amorphous B47In33Y20 oxide
functional: ML-r2SCAN+rVV10
remark: a learned potential made the glass
Young's modulus: 87 GPa

In₃As₂ (space group R3̄m)
functional: ML-rev-vdW-DF2
estimated band gap: 0.0 eV

amorphous Hf39Al27La19Ba15 oxide
functional: ML-DFT (r2SCAN)
remark: a learned potential made the glass
static dielectric constant: 16

LaCo₂AlO₅ (space group P4/n)
functional: ML-DFT (r2SCAN)
hole mass: 9 m_e

ZrIr2 on AlGaAs2(110)
functional: ML-r2SCAN with HSE06 band edges
remark: this method failed a lab check
electron barrier: 0.7 eV

Cmcm VB(010) on Fm-3m MgO(100)
functional: ML-r2SCAN+rVV10
remark: this method failed a lab check
work of separation: 1.6 J/m²

ZrSiSe–BiOBr monolayer interface
functional: ML-r2SCAN+rVV10
unrelaxed work of separation: 0.2 J/m²

amorphous Al44Sb39Si17 oxide
functional: ML-DFT (r2SCAN)
remark: a learned potential made the glass
static dielectric constant: 10

Cu₃Ge(100) grown on AgRhO₂(101̄0) (P6₃/mmc)
functional: ML-r2SCAN+rVV10
remark: this method failed a lab check
work of separation: 1.8 J/m²

Pt₈Ge₂As (space group P6̄2m)
functional: ML-DFT (r2SCAN)
plasma frequency: 3.6 eV

C₂₀H₃₂MnN₆O₁₂ (space group P1̄), (112) slab, from the bulk band edges
functional: ML-hybrid DFT (HSE06)
ionization energy: 5.7 eV

BiTiCl4 (space group C2/m)
functional: ML-DFT (r2SCAN)
bulk modulus: 12 GPa